Estimated by a model fitted to DFT

film of SiO2(001) (P4_12_12) on ZrGeO4(001) (I4_1/a) | surrogate r2SCAN+rVV10 | work of separation 2.7 J/m²
film of NbP(001) (I4_1md) on K2PdCl4(001) (P4/mmm) | surrogate r2SCAN+rVV10 (remark: this method failed a lab check: work of separation) | work of separation 2.2 J/m²
film of Ru2B3(10-11) (P6_3/mmc) on Cu(111) (Fm-3m) | surrogate r2SCAN+rVV10 | work of separation 3.7 J/m²
film of BaNiO3(11-20) (P6_3/mmc) on OsSi(100) (P2_13) | surrogate r2SCAN+rVV10 | work of separation 2.1 J/m²
film of Ti2GaC(0001) (P6_3/mmc) on ZrAl3(001) (I4/mmm) | surrogate r2SCAN+rVV10 | work of separation 4 J/m²
R-3m Bi2Te3(0001) on P21/m In6S7(101) | surrogate r2SCAN+rVV10 | work of separation 0.2 J/m²
Fm-3m Ir(100) on P4/mmm TiAl(110) | surrogate r2SCAN+rVV10 | work of separation 5.8 J/m²
P213 CoSi(110) on Pm-3m ErMg(110) | surrogate r2SCAN+rVV10 | work of separation 3.1 J/m²
Fm-3m TaN(100) on Fm-3m LaMg3(110) | surrogate r2SCAN+rVV10 | work of separation 2.1 J/m²
I4/mcm CuAl2(110) on R-3m Sb(0001) | surrogate r2SCAN+rVV10 | work of separation 0.9 J/m²
Fe(110)/Mo-terminated CuAl2-structured Mo2B(001) | surrogate r2SCAN+rVV10 (remark: this method has passed no lab check, and failed one on pairs that react) | work of separation 5 J/m²
film of ZrO2(001) (P4_2/nmc) on ZnSiN2(010) (Pna2_1) | surrogate r2SCAN+rVV10 | work of separation 3.1 J/m²
Pm-3m Cu3Au(110) on I-42d CuAlS2(110) | surrogate r2SCAN+rVV10 (remark: this method failed a lab check: work of separation) | work of separation 1.6 J/m²
film of MnPt(101) (P4/mmm) on Te2O5(10-1) (P2_1) | surrogate r2SCAN+rVV10 (remark: this method failed a lab check: work of separation) | work of separation 2.3 J/m²
RuAl(110) on TiAl-ended Ti3AlC(001) (antiperovskite structure) | surrogate r2SCAN+rVV10 (remark: this method has passed no lab check, and failed one on pairs that react) | work of separation 3.9 J/m²
film of FeP2(010) (Pnnm) on Fe2O3(01-12) (R-3c) | surrogate r2SCAN+rVV10 | work of separation 1.5 J/m²
film of Co2FeAl(111) (Fm-3m) on Ti2N(111) (P4_2/mnm) | surrogate r2SCAN+rVV10 | work of separation 4.3 J/m²
film of Sr2NBr(10-14) (R-3m) on CsPbBr3(110) (Pm-3m) | surrogate r2SCAN+rVV10 | work of separation 0.5 J/m²
Fm-3m TaN(100) on P63/mmc Tc(10-11) | surrogate r2SCAN+rVV10 | work of separation 4.2 J/m²
film of MgO(100) (Fm-3m) on BaCeO3(001) (Pnma) | surrogate r2SCAN+rVV10 | work of separation 0.9 J/m²
Pm-3m PrCd(110) on Fm-3m Na2O(110) | surrogate r2SCAN+rVV10 (remark: this method failed a lab check: work of separation) | work of separation 1.7 J/m²
Fm-3m VH2(110) on P42/mnm CoF2(110) | surrogate r2SCAN+rVV10 (remark: this method failed a lab check: work of separation) | work of separation 1.4 J/m²
film of LaPt2(111) (Fd-3m) on YB12(111) (Fm-3m) | surrogate r2SCAN+rVV10 | work of separation 4.3 J/m²
La(111)/TaN-terminated TaN(0001) (ε-TaN type) | surrogate r2SCAN+rVV10 (remark: this method has passed no lab check, and failed one on pairs that react) | work of separation 3.4 J/m²
film of Co2FeSi(110) (Fm-3m) on Ta2AlC(0001) (P6_3/mmc) | surrogate r2SCAN+rVV10 | work of separation 5 J/m²
film of MnAl(001) (P4/mmm) on NbN(100) (Fm-3m) | surrogate r2SCAN+rVV10 | work of separation 2.9 J/m²
film of NaLuS2(0001) (R-3m) on Si(110) (Fd-3m) | surrogate r2SCAN+rVV10 | work of separation 0.5 J/m²
Fe(110)/MnP-structured PdSi(111) | surrogate r2SCAN+rVV10 (remark: this method has passed no lab check, and failed one on pairs that react) | work of separation 3.7 J/m²
film of Nb5B6(010) (Cmmm) on TiRe(110) (Pm-3m) | surrogate r2SCAN+rVV10 | work of separation 4.9 J/m²
film of NbAu2(10-11) (P6/mmm) on BaI2(100) (Pnma) | surrogate r2SCAN+rVV10 (remark: this method failed a lab check: work of separation) | work of separation 0.8 J/m²
Pm-3m RbCaF3(100) on Pa-3 MgSe2(100) | surrogate r2SCAN+rVV10 | work of separation 0.6 J/m²